Properties predicted by machine learning for known or invented materials (not simulated directly)

## triclinic C6H5BKN3(111) slab in P-1, from the bulk band edges
ML-r2SCAN results
ionization energy: 6.20 eV

## AgTaO3/SrZrO3 interface, strained to K0.5Na0.5Ta0.75Nb0.25O3 (001)
an ML model of a dielectric-dependent hybrid+SOC results
remark: this method failed a lab check
conduction band discontinuity ΔEc (positive if higher in SrZrO3): 1.66 eV

## Ta20.1Y8.2Ti3.1O68.7 glass
ML-r²SCAN+rVV10 results
remark: a learned potential made the glass
density ρ: 6.98 g/cm³

## rhombohedral RuSi3Zn7 in R3m
ML-PBEsol results
G-modulus: 47.8 GPa